Estimates for ideal, clean interfaces

| compound | functional | W<sub>sep</sub> [J/m^2] |
|---|---|---|
| RbLuO<sub>2</sub> (10-14) (R-3m) on top of Gd<sub>2</sub>Sn<sub>2</sub>O<sub>7</sub> (110) (Fd-3m) | ML-predicted r2SCAN+rVV10 | 1.3 |
| P63/mmc Ta2GaC(0001) on R-3m Sb(0001) | ML-predicted r2SCAN+rVV10 | 1.92 |
| Ti (0001) (P6<sub>3</sub>/mmc) on top of CuAl<sub>2</sub> (101) (I4/mcm) | ML-predicted r2SCAN+rVV10 | 3.58 |
| NbIr (101) (P4/mmm) on top of Pa (110) (I4/mmm) | ML-predicted r2SCAN+rVV10 | 4.31 |